Output of a DFT surrogate for known or invented materials (not simulated directly)

According to ML-r2SCAN, Cr$_{3}$InS$_{8}$V [R3m] has a ρλ along the worst axis of 319 ×10⁻¹⁶ Ω m².
According to ML-r²SCAN+rVV10, AgBiTi$_{2}$ [P4/mmm] has a ρλ along the worst axis of 45.3 ×10⁻¹⁶ Ω m².
At the ML-r2SCAN level, InPt5Al [Cmcm] shows a ρλ along the worst axis of 19.6 ×10⁻¹⁶ Ω m².
According to ML-r2SCAN, PbTi$_{3}$ [P6$_{3}$/mmc] has a ρλ along the worst axis of 30.7 ×10⁻¹⁶ Ω m².
According to ML-r2SCAN, AuIn$_{3}$La [I4mm] has a ρλ along the worst axis of 46.1 ×10⁻¹⁶ Ω m².
According to ML-r2SCAN, GeSn$_{3}$Sr [Cm] has a ρλ along the worst axis of 39.3 ×10⁻¹⁶ Ω m².
According to ML-r2SCAN, CuGa$_{4}$Mg$_{2}$Pd [Amm2] has a ρλ along the worst axis of 17.0 ×10⁻¹⁶ Ω m².
At the ML-r2SCAN level, Er$_{16}$Ru$_{7}$TcZr$_{24}$ [Immm] shows a ρλ along the worst axis of 37.1 ×10⁻¹⁶ Ω m².
According to ML-r2SCAN, Al$_{3}$Ga$_{11}$Ti$_{3}$ [P3m1] has a ρλ along the worst axis of 26.0 ×10⁻¹⁶ Ω m².
According to ML-r2SCAN, Ho$_{5}$S$_{7}$ [C2/m] has a ρλ along the worst axis of 312 ×10⁻¹⁶ Ω m².
At the ML-r2SCAN level, Ba$_{5}$CaLa$_{4}$NiRh$_{5}$ [I-4m2] shows a ρλ along the worst axis of 42.4 ×10⁻¹⁶ Ω m².
At the ML-r2SCAN level, LaNiAl4 [Cmcm] shows a ρλ along the worst axis of 33.9 ×10⁻¹⁶ Ω m².
According to ML-r2SCAN, Ge$_{2}$PbSn [Cm] has a ρλ along the worst axis of 74 ×10⁻¹⁶ Ω m².
According to ML-r2SCAN, Al$_{6}$C$_{2}$STe$_{3}$ [C2/m] has a ρλ along the worst axis of 115 ×10⁻¹⁶ Ω m².
According to ML-r2SCAN, As$_{2}$NiY$_{6}$ [Immm] has a ρλ along the worst axis of 65 ×10⁻¹⁶ Ω m².
At the ML-r2SCAN level, FeNi$_{2}$Si [P4/mmm] shows a ρλ along the worst axis of 57 ×10⁻¹⁶ Ω m².